Neural-network predictions for known or invented materials (not first-principles results):

Q: What does ML-DFT-r2SCAN give for Sr2Ga3In2 (Cmcm)?
A: The mean interband ε2 from 800 to 2500 nm is 33.2.

Q: What does ML-DFT-r2SCAN give for W2Mn (I4/mmm)?
A: The mean interband ε2 from 800 to 2500 nm is 43.6.

Task: estimate the ML-DFT-r2SCAN result for YRh3Ge2 (Ama2).
Answer: mean interband ε2 from 800 to 2500 nm 34.9

Task: estimate the ML-DFT-r2SCAN result for Sc4Pd5Cu (P4/mmm).
Answer: mean interband ε2 from 800 to 2500 nm 24.5

Q: What does ML-DFT-r2SCAN give for YZr4ScSi2 (Cmcm)?
A: The mean interband ε2 from 800 to 2500 nm is 37.3.

Q: What does ML-r2SCAN+rVV10 give for InPtTe4 (C2/m)?
A: The mean interband ε2 from 800 to 2500 nm is 36.2.

Q: What does ML-DFT-r2SCAN give for Zr6Cr3GaMo6O2 (P31m)?
A: The mean interband ε2 from 800 to 2500 nm is 49.1.

Q: What does ML-DFT-r2SCAN give for RhPd5S2 (Im-3m)?
A: The mean interband ε2 from 800 to 2500 nm is 35.3.

Q: What does ML-DFT-r2SCAN give for ZrRuAuAl (F-43m)?
A: The mean interband ε2 from 800 to 2500 nm is 31.4.

Task: estimate the ML-DFT-r2SCAN result for YVCo8Sn2Rh (R-3m).
Answer: mean interband ε2 from 800 to 2500 nm 46.8

Q: What does ML-DFT-r2SCAN give for CsAgIn4 (P4/nmm)?
A: The mean interband ε2 from 800 to 2500 nm is 31.7.

Task: estimate the ML-DFT-r2SCAN result for Ca3Ag4Si4 (Pmmm).
Answer: mean interband ε2 from 800 to 2500 nm 21.2

Q: What does ML-DFT-r2SCAN give for Ag12Au3Cd (P4/mmm)?
A: The mean interband ε2 from 800 to 2500 nm is 17.7.

Task: estimate the ML-DFT-r2SCAN result for V3PdAg (I4mm).
Answer: mean interband ε2 from 800 to 2500 nm 45.3

Q: What does ML-DFT-r2SCAN give for Sn2Pd3ZnSi4 (P-4m2)?
A: The mean interband ε2 from 800 to 2500 nm is 37.7.

Q: What does ML-DFT-r2SCAN give for SrMg2In (R-3m)?
A: The mean interband ε2 from 800 to 2500 nm is 34.1.

Task: estimate the ML-DFT-r2SCAN result for Ti17CoAs9 (P-6).
Answer: mean interband ε2 from 800 to 2500 nm 44.3

Q: What does ML-DFT-r2SCAN give for Ta2NbMn (P4/mmm)?
A: The mean interband ε2 from 800 to 2500 nm is 34.0.

Q: What does ML-DFT-r2SCAN give for SrAg2Ga3 (P6/mmm)?
A: The mean interband ε2 from 800 to 2500 nm is 29.6.

Q: What does ML-DFT-r2SCAN give for CaPd6Al4 (P-6m2)?
A: The mean interband ε2 from 800 to 2500 nm is 42.9.

Q: What does ML-DFT-r2SCAN give for RhPt2Ag (R-3m)?
A: The mean interband ε2 from 800 to 2500 nm is 61.2.

Q: What does ML-DFT-r2SCAN give for Mg4PdGa (F-43m)?
A: The mean interband ε2 from 800 to 2500 nm is 62.3.

Q: What does ML-DFT-r2SCAN give for SrTi3Al5 (Cmcm)?
A: The mean interband ε2 from 800 to 2500 nm is 33.8.

Q: What does ML-DFT-r2SCAN give for Zr6N (P4/nmm)?
A: The mean interband ε2 from 800 to 2500 nm is 41.6.

Q: What does ML-DFT-r2SCAN give for Mn5Co (P4/mmm)?
A: The mean interband ε2 from 800 to 2500 nm is 24.8.

Task: estimate the ML-DFT-r2SCAN result for VRu2Ca (P1).
Answer: mean interband ε2 from 800 to 2500 nm 39.1

Q: What does ML-DFT-r2SCAN give for CaAl3Ge3 (R-3)?
A: The mean interband ε2 from 800 to 2500 nm is 11.7.

Task: estimate the ML-DFT-r2SCAN result for CsInGa (Pnma).
Answer: mean interband ε2 from 800 to 2500 nm 14.4

Task: estimate the ML-r2SCAN+rVV10 result for Eu2CuSb3 (Fmmm).
Answer: mean interband ε2 from 800 to 2500 nm 22.2

Task: estimate the ML-DFT-r2SCAN result for LaYAl (P-62m).
Answer: mean interband ε2 from 800 to 2500 nm 35.9

Task: estimate the ML-DFT-r2SCAN result for La5US6 (P-3m1).
Answer: mean interband ε2 from 800 to 2500 nm 18.0

Q: What does ML-DFT-r2SCAN give for Y2MgPt4Ru3 (P-4m2)?
A: The mean interband ε2 from 800 to 2500 nm is 51.3.